# Neural-network predictions for possibly hypothetical materials (not simulated directly)

ML-r²SCAN run on AgBaSnSbO6 (space group F-43m), (100) surface finished: surface energy = 1.17 J/m²
ML-r²SCAN run on Ba-Mg-Zn-Ag compound Ba₅Mg₁₉Zn₆Ag₈ (space group No. 136), (101) facet finished: surface energy = 0.74 J/m²
ML-r²SCAN run on Ba₃Ga₄Si₂ (barium gallium silicide) (space group No. 12), (001) facet finished: surface energy = 0.75 J/m²
ML-r²SCAN run on TiIr7C (space group Cmmm), (130) surface finished: surface energy = 2.61 J/m²